These calculated values have been blurred a little, so none is exact

At the approximate hybrid DFT (HSE06) level, the F–Mg complex (F_i–Mg_Si) in 4H-silicon carbide shows a binding energy (positive if they attract) (Mg_Si(-2) + F_i(-1) → Mg_Si–F_i(-3)) of -0.94 eV.
At the approximate hybrid DFT (HSE06) level, the Ti–Ba complex (Ti_Hf–Ba_Hf) in monoclinic hafnium oxide (P21/c) shows a binding energy (positive if they attract) (Ba_Hf(-2) + Ti_Hf(-1) → Ba_Hf–Ti_Hf(-3)) of -0.13 eV.
At the approximate hybrid DFT (HSE06) level, the H–Ag complex (H_i–Ag_Zn) in wurtzite zinc oxide (P63mc) shows a binding energy (positive if they attract) (Ag_Zn(-1) + H_i(+1) → Ag_Zn–H_i(0)) of 0.93 eV.
At the approximate hybrid DFT (HSE06) level, the Zn–Ge complex (Zn_Al–Ge_Al) in α-alumina (R-3c) shows a binding energy (positive if they attract) (between neutral defects) of 5.61 eV.
According to approximate hybrid DFT (HSE06), the W–Mg complex (W_In–Mg_In) in bixbyite indium oxide has a binding energy (positive if they attract) (between neutral defects) of 3.74 eV.
At the approximate hybrid DFT (HSE06) level, the Zn–Ca complex (Zn_Ga–Ca_Ga) in wurtzite gallium nitride (P63mc) (remark: the host may rearrange around Ca_Ga–Zn_Ga(+1)) shows a binding energy (positive if they attract) (Ca_Ga(+1) + Zn_Ga(0) → Ca_Ga–Zn_Ga(+1)) of 0.86 eV.